# Surrogate-model predictions for possibly hypothetical materials (not calculations)

ML-DFT-r2SCAN run on RhMg3Ba(110) in Pm-3m finished: S adsorption energy (r2SCAN) = -2.7 eV
ML-RPBE run on Ru3Fe2Mn(001) in Cmmm finished: hydrogen adsorption energy calculated with the RPBE functional = -0.6 eV
ML-DFT-r2SCAN run on Hf2CN in R-3m, (10-14) surface finished: ΔE_CO* (r2SCAN) = -0.9 eV
ML-RPBE run on BaAg3As2 in C2/m, (310) surface finished: oxygen adsorption energy calculated with the RPBE functional = 0.6 eV
an ML model of the study of adsorption in HSE06+D4 (starting from r²SCAN's structures) run on MgNb3 in Immm, (010) surface finished: O* adsorption energy ΔE_ads (hybrid DFT, HSE06+D4) = -2.8 eV
ML-DFT-r2SCAN run on NiNbO4 in C2/m, (40-1) surface finished: ΔE_OH* (r2SCAN) = 1.4 eV
an ML model of the study of adsorption in HSE06+D4 (starting from r²SCAN's structures) run on LaNbO4 in P21/c, (100) surface finished: ΔE_ads(NH3) at the HSE06-D4 level = -1.0 eV
ML-RPBE run on FeInGa6 in Cmmm, (001) surface finished: E_ads of CH3 (RPBE) = 0.8 eV
an ML model of the study of adsorption in HSE06 (starting from r²SCAN's structures) run on Ir2NiSi in I4/mcm, (310) surface finished: HSE06 adsorption energy of H = -0.8 eV
ML-RPBE run on Co2Nb(10-1) in C2/m finished: oxygen adsorption energy calculated with the RPBE functional = -1.5 eV
ML-RPBE run on Zn5ZrCr4 in P4/mmm, (001) surface finished: E_ads of CH3 (RPBE) = 0.6 eV
an ML model of the study of adsorption in HSE06 (starting from r²SCAN's structures) run on Pt2YSi2(102) in P4/nmm finished: HSE06 adsorption energy of O = -1.5 eV